Machine-learning estimates, not calculations

Within ML-estimated r2SCAN+rVV10, a film of cubic Rb2O(110) on cubic CsPbF3(100) is found to have a work of separation (WoS) of 0.8 J m⁻².
Within ML-estimated r2SCAN+rVV10, Fd-3m MgCu2(100) on Pnma NdBO3(101) (remark: this method failed a lab check: work of separation) is found to have a work of separation (WoS) of 1.22 J m⁻².
Within ML-estimated r2SCAN+rVV10, a film of orthorhombic BaTiO3(100) on anti-Ruddlesden-Popper Ca4P2O(001) is found to have a work of separation (WoS) of 1.6 J m⁻².
Within ML-estimated r2SCAN+rVV10, a film of rock-salt LiF(100) on orthorhombic PtGeSe(010) is found to have a work of separation (WoS) of 0.29 J m⁻².